# Approximate values from a learned model for known or invented materials

Cr2MoF8 (C2/m) was studied in ML-r2SCAN+U, where its shear modulus of elasticity equals 32.8 GPa.

Within ML-r2SCAN+rVV10, amorphous boron lanthanum oxynitride (La/(B+La) = 0.35, N/(N+O) = 0.29) (remark: a learned potential made the glass) is found to have a Young's modulus of 70 GPa.

Within ML-r2SCAN with HSE06's shift, amorphous Ti0.68Nb0.19Si0.13O2.095 (remark: a learned potential made the glass; this method failed a lab check) is found to have an estimated optical band gap Eg from the Tauc plot of 4.12 eV.

Within ML-r²SCAN, CaZrO3 (R-3) (at 300 K) is found to have an isotopically pure κph of 9.7 W/(m·K).

A H interstitial in Y(SeO3)(OH) (P-1) was studied in ML-r2SCAN with HSE06 band edges (remark: further charges may be stable), where its E(+/0) - E_VBM equals 3.30 eV.

the β-Ga1.25Al0.75O3/β-Al0.5In0.25Ga1.25O3 heterojunction, strained to β-Al1.25Ga0.75O3 (010) was studied in an ML model of a dielectric-dependent hybrid with spin–orbit coupling (remark: this method failed a lab check), where its valence band offset of β-Al0.75Ga1.25O3 with respect to β-Al0.5In0.25Ga1.25O3 equals -0.13 eV.

Within ML-DD-RSH-CAM with spin-orbit coupling, Rb3Hf2TlW6O24 (P-1) is found to have an estimated band gap of 6.13 eV.

NaInBr2 (Fd-3m) was studied in ML-r2SCAN+rVV10, where its mh equals 1.56 m₀.